However they are worded, all statements below give machine-learned estimates of the named method's results, not calculations or measurements. Some random noise has been added.

Estimated HSE06 | interstitial vanadium and the B_i defect in adjacent positions in the BN (P63/mmc) lattice | defect-pair binding energy (all species neutral, positive for attraction) | 3.2 eV
For the complex binding energy (sum of the two neutral formation energies minus that of the neutral pair) of the Ni_i defect next to one Sn atom in place of a host Ga atom in β-Ga2O3, estimated HSE06 yields 0.31 eV.
The estimated r2SCAN data give the dopant segregation energy for the Co_i defect at the Ge(001) face beneath a layer of YGe (CrB type) (remark: an idealized interface) as -1.55 eV.
The value we adopt for the estimated HSE06 binding energy (separated minus paired, all defects neutral) of a complex of a single Hf interstitial and substitutional Sn on the B site at nearest-neighbour separation in BAs (F-43m) is about -0.3 eV.
Entry for a defect pair in BeO (P63mc) with interstitial W next to substitutional Re on the Be site: estimated HSE06 complex binding energy (sum of the two neutral formation energies minus that of the neutral pair) = 2.1 eV.
Estimated HSE06 binding energy (cost of moving the two defects far apart, all species neutral) for a substitutional Au atom and N occupying one Si site on neighbouring sites in silicon: 2.4 eV.
Method: estimated r2SCAN; property: relaxed work of separation; structure: Au(001) in contact with Pd2Si(11-21) (Fe2P structure) across an interface containing 3.8e14 F atoms per square centimetre (remark: not checked against measurements); value: about 0.7 J/m².
For substitutional Pd on the Si site and the C-on-Ge substitution side by side in SiGe (F-43m), we find the estimated HSE06 binding energy (separated minus paired, all defects neutral) to be 1.1 eV.
In the estimated HSE06 description of a vacancy left by a missing In atom immediately neighbouring the Na-on-In substitution in In2O3 (Ia-3), the binding energy (cost of moving the two defects far apart, all species neutral) is 0.1 eV.
The estimated HSE06 prediction for the overall binding energy of a cluster of one Ge and one Be substituted next to a vacancy in silicon (remark: all defects neutral) is about 2.1 eV.
Going by estimated HSE06, the binding energy (cost of moving the two defects far apart, all species neutral) for one Ag atom in place of a host Ga atom paired with the Nb_i defect at nearest-neighbour distance in Ga2O3 (C2/m) should be 5.7 eV.
The estimated HSE06 result for the pair dissociation energy (energy needed to split the neutral pair into isolated neutral defects) of F occupying one As site adjacent to a single Bi atom replacing B in zinc-blende BAs is 3.44 eV.
Q: What is the estimated HSE06 binding energy (cost of moving the two defects far apart, all species neutral) for La at a site normally held by Ge immediately neighbouring the Cu-on-Ge substitution in SiGe? A: 1.45 eV.
Checked the estimated r2SCAN interfacial work of separation (both surfaces relaxed, impurity retained by the one that binds it more strongly) for the interface between Sc(0001) and Ta-ended CuAl2-type Ta2B(001) containing F at a dose of 7.5e14 cm^-2 (remark: not checked against measurements) and got about 2.0 J/m².
The estimated r2SCAN number for the relaxed interfacial work of separation of W(110) on baddeleyite-type HfO2(-111) with S at 9.2 atoms per nm² trapped beneath the film (remark: not checked against measurements) is about 0.14 J/m².
Estimated r2SCAN | Pd(001) bonded to B-ended Mo2B(001) (CuAl2 structure) with F at an areal density of 3.3 nm^-2 in between (remark: not checked against measurements) | work of separation after relaxation | 2.23 J/m²
According to estimated HSE06, the pair dissociation energy (energy needed to split the neutral pair into isolated neutral defects) for a defect pair in bulk 2H-MoS2 with interstitial H next to substitutional H on the S site equals 1.1 eV.
